Machine-learning estimates, not calculations

Crystal & Method & Remark & W$_{sep}$ [J m-2] \\
\hline
Sn(100)/diamond-structured C(001) & estimated r2SCAN+rVV10 & this method failed its lab check & 1.9 \\
film of CaF$_{2}$(110) (Fm$\bar{3}$m) on ErAuSn(110) (F$\bar{4}$3m) & estimated r2SCAN+rVV10 & - & 0.99 \\
P-3m1 Ti2O(10-10) on Pm-3m CsAu(110) & estimated r2SCAN+rVV10 & this method failed a lab check: work of separation & 1.61 \\
film of Ti$_{2}$AlN(0001) (P6$_{3}$/mmc) on BaNbO$_{3}$(110) (Pm$\bar{3}$m) & estimated r2SCAN+rVV10 & - & 2.74 \\
film of CdAs$_{2}$(100) (I4$_{1}$22) on BaTe$_{3}$(101) (P$\bar{4}$2$_{1}$m) & estimated r2SCAN+rVV10 & - & 0.85 \\
I41/amd Sn(100) on R-3m CuInO2(01-12) & estimated r2SCAN+rVV10 & this method failed a lab check: work of separation & 1.02 \\
film of Er(0001) (P6$_{3}$/mmc) on Rb$_{2}$S(111) (Fm$\bar{3}$m) & estimated r2SCAN+rVV10 & this method failed a lab check: work of separation & 0.45 \\
film of Ti$_{2}$GaN(0001) (P6$_{3}$/mmc) on Cu$_{3}$Al(100) (Pmmn) & estimated r2SCAN+rVV10 & - & 4.31 \\
film of HfO$_{2}$(100) (P4$_{2}$/nmc) on GdVO$_{4}$(110) (I4$_{1}$/amd) & estimated r2SCAN+rVV10 & - & 1.56 \\
Sc(0001)/PbF$_{2}$(111) & estimated r2SCAN+rVV10 & this method failed a lab check: a work of adhesion's change between two substrates & 3.16 \\
film of ZrS$_{2}$(0001) (P$\bar{3}$m1) on AlGaN$_{2}$(100) (Pmc2$_{1}$) [wurtzite (11-20)] & estimated r2SCAN+rVV10 & - & 0.43 \\
film of NbN(100) (Fm$\bar{3}$m) on PtAl(100) (P2$_{1}$3) & estimated r2SCAN+rVV10 & - & 1.82 \\
film of W$_{5}$Si$_{3}$(110) (I4/mcm) on LaOF(100) (P4/nmm) & estimated r2SCAN+rVV10 & this method failed a lab check: work of separation & 1.57 \\
Pnma PtGe(001) on Pnma Ir3Si4(100) & estimated r2SCAN+rVV10 & - & 3.46 \\
film of BaNbO$_{3}$(110) (Pm$\bar{3}$m) on SrHg(100) (Pm$\bar{3}$m) & estimated r2SCAN+rVV10 & - & 1.22 \\
P63/mmc K3Sb(0001) on P-3m1 TiS2(0001) & estimated r2SCAN+rVV10 & - & 0.81 \\
Ibam Ti6Ge5(110) on I-42d CuGaS2(103) & estimated r2SCAN+rVV10 & this method failed a lab check: work of separation & 2.44 \\
film of HfZrO$_{4}$(102) (P2$_{1}$) [ferroelectric hafnia (210)] on GaN(11$\bar{2}$0) (P6$_{3}$mc) & estimated r2SCAN+rVV10 & - & 1.64 \\
film of Sn(100) (I4$_{1}$/amd) on CuScO$_{2}$(10$\bar{1}$0) (P6$_{3}$/mmc) & estimated r2SCAN+rVV10 & this method failed a lab check: work of separation & 0.55 \\
Fm-3m DyH2(111) on Pnnm Bi2O2S(110) & estimated r2SCAN+rVV10 & this method failed a lab check: work of separation & 1.63 \\
film of MgAl$_{2}$O$_{4}$(110) (Fd$\bar{3}$m) on YPtSb(110) (F$\bar{4}$3m) & estimated r2SCAN+rVV10 & - & 1.2 \\
film of KMgH$_{3}$(100) (Pm$\bar{3}$m) on BaTe$_{3}$(001) (P$\bar{4}$2$_{1}$m) & estimated r2SCAN+rVV10 & - & 0.53 \\
film of CaGeN$_{2}$(100) (I$\bar{4}$2d) on BaWO$_{4}$(101) (I4$_{1}$/a) & estimated r2SCAN+rVV10 & - & 0.94 \\
Al$_{3}$Sc(111)/Nb$_{2}$O$_{5}$(110) & estimated r2SCAN+rVV10 & this method failed a lab check: a work of adhesion's change between two substrates & 1.63 \\
film of TiTe$_{2}$(0001) (P$\bar{3}$m1) on TmMg(100) (Pm$\bar{3}$m) & estimated r2SCAN+rVV10 & - & 1.95 \\
film of CsAgO(110) (I4/m) on CaTiO$_{3}$(010) (Pnma) & estimated r2SCAN+rVV10 & - & 0.51 \\
film of IrGe$_{4}$(0001) (P3$_{1}$21) on Pd(111) (Fm$\bar{3}$m) & estimated r2SCAN+rVV10 & - & 3.38 \\
Fm-3m Ag(111) on P4/mmm BaNb7O9(001) & estimated r2SCAN+rVV10 & - & 1.09 \\
film of ScPd$_{3}$(110) (Pm$\bar{3}$m) on InGaSb$_{2}$(100) (P$\bar{4}$m2) [zincblende (110)] & estimated r2SCAN+rVV10 & this method failed a lab check: work of separation & 2.3 \\
film of YCo$_{5}$(0001) (P6/mmm) on CaMg$_{2}$Bi$_{2}$(0001) (P$\bar{3}$m1) & estimated r2SCAN+rVV10 & this method failed a lab check: work of separation & 2.52 \\
I4/mmm In(001) on I41/amd YVO4(110) & estimated r2SCAN+rVV10 & this method failed a lab check: work of separation & 0.49 \\
Pnma PdSi(011) on Pm-3m HfRu(110) & estimated r2SCAN+rVV10 & - & 3.73 \\